Surrogate-model predictions

With estimated r2SCAN+rVV10, we obtain for cubic Ir(100) on a cubic HoTl(111) substrate an ideal work of separation of 4.32 J/m^2.
With estimated r2SCAN+rVV10, we obtain for rhombohedral MoB₂(101̄4) on a monoclinic Pd₇Se₂(001) substrate an ideal work of separation of 2.8 J/m^2.
Calculations on hexagonal WC(101̄0) on a β-BaCu₄S₃(010) substrate with estimated r2SCAN+rVV10 (remark: this method failed a lab check: work of separation) yield an ideal work of separation of 0.88 J/m^2.
With estimated r2SCAN+rVV10, we obtain for β′-NbRu(101) on a tetragonal InGaSb₂(100) [zincblende (110)] substrate (remark: this method failed a lab check: work of separation) an ideal work of separation of 2.27 J/m^2.
With estimated r2SCAN+rVV10, we obtain for orthorhombic TlF(001) on a rhombohedral NaRhO₂(0001) substrate an ideal work of separation of 0.78 J/m^2.
Calculations on Pm-3m LaMg(110) on Fd-3m MgAl2O4(110) with estimated r2SCAN+rVV10 (remark: this method failed a lab check: work of separation) yield an ideal work of separation of 1.66 J/m^2.
Calculations on tetragonal Y₂BiO₂(101) on a hexagonal Sc₅Ge₃(0001) substrate with estimated r2SCAN+rVV10 yield an ideal work of separation of 2.16 J/m^2.
With estimated r2SCAN+rVV10, we obtain for Ta(110) on HfGeO4(112) (scheelite structure) (remark: this method failed a lab check: a work of adhesion's change between two substrates) an ideal work of separation of 3.09 J/m^2.
Calculations on Cmcm Pd3S(001) on F-43m YNiSb(110) with estimated r2SCAN+rVV10 (remark: this method failed a lab check: work of separation) yield an ideal work of separation of 2.66 J/m^2.
With estimated r2SCAN+rVV10, we obtain for cubic Cu₃Au(111) on a cubic ScPt(110) substrate an ideal work of separation of 2.9 J/m^2.
Calculations on P-3m1 CaMg2Sb2(10-11) on Fm-3m MgO(100) with estimated r2SCAN+rVV10 yield an ideal work of separation of 0.51 J/m^2.
With estimated r2SCAN+rVV10, we obtain for fcc Cu(100) on a rock-salt KF(100) substrate (remark: this method failed a lab check: work of separation) an ideal work of separation of 0.32 J/m^2.
With estimated r2SCAN+rVV10, we obtain for TiAl(101) bonded to MgB-terminated MgB₂(101̄4) (remark: this method has passed no lab check, and failed one on pairs that react) an ideal work of separation of 2.74 J/m^2.
Calculations on cubic SrHg(110) on an orthorhombic KNbO₃(100) substrate with estimated r2SCAN+rVV10 (remark: this method failed a lab check: work of separation) yield an ideal work of separation of 1.11 J/m^2.
Calculations on hexagonal LaSeF(101̄2) on a cubic Xe(100) substrate with estimated r2SCAN+rVV10 yield an ideal work of separation of 0.18 J/m^2.
With estimated r2SCAN+rVV10, we obtain for cubic Co₂MnSi(111) on a hexagonal La(0001) substrate an ideal work of separation of 3.81 J/m^2.